Machine-learning estimates, not calculations

formula & theory & remark & work of separation per unit area [J/m²] \\
\hline
Pd3Sn (111) covered by Zr3Al3C5 (0001) & ML-r2SCAN+rVV10 & - & 3.24 \\
Sr3V2O8 (01-12) covered by rhombohedral LaAlO3 (10-14) & ML-r2SCAN+rVV10 & - & 1.27 \\
LaCuO3 (01-12) covered by Nb3Si2 (100) & ML-r2SCAN+rVV10 & - & 5.75 \\
P63/mmc Ta3AlC2(0001) on Fm-3m NaI(110) & ML-r2SCAN+rVV10 & this method failed a lab check: work of separation & 1.02 \\